Estimates for ideal, clean interfaces

At the ML-predicted r2SCAN+rVV10 level, Nb2O5(100)/ZnAs(001) shows a work of separation of 0.58 J/m².
At the ML-predicted r2SCAN+rVV10 level, V3Sb(100)/Mo5Si3(100) shows a work of separation of 4.43 J/m².
At the ML-predicted r2SCAN+rVV10 level, Ni3B(010)/Na(111) shows a work of separation of 1.76 J/m².
According to ML-predicted r2SCAN+rVV10, ScNi2(110)/Co2MnAl(110) has a work of separation of 4.04 J/m².
At the ML-predicted r2SCAN+rVV10 level, trigonal GeO2(10-10)/Gd3GaO6(110) shows a work of separation of 2.48 J/m².
According to ML-predicted r2SCAN+rVV10, ZrRh3(110)/YGe3(010) has a work of separation of 4.42 J/m².
According to ML-predicted r2SCAN+rVV10, NbIr3(110)/LaSb(100) has a work of separation of 3.02 J/m².
At the ML-predicted r2SCAN+rVV10 level, PtTe(0001)/Zr2Ni(110) shows a work of separation of 2.4 J/m².
According to ML-predicted r2SCAN+rVV10, Sn(100) on top of K2NiF4-structured Sr2TiO4(001) (remark: this method failed a lab check: a work of adhesion's change between two substrates) has a work of separation of 0.66 J/m².
At the ML-predicted r2SCAN+rVV10 level, FePt(001)/TiSi2(111) [Fddd] shows a work of separation of 4.4 J/m².
At the ML-predicted r2SCAN+rVV10 level, PtSn2(111)/ScF3(110) (remark: this method failed a lab check: work of separation) shows a work of separation of 0.28 J/m².
At the ML-predicted r2SCAN+rVV10 level, Al(001) on top of zircon-structured ScPO4(100) (remark: this method failed a lab check: a work of adhesion's change between two substrates) shows a work of separation of 0.58 J/m².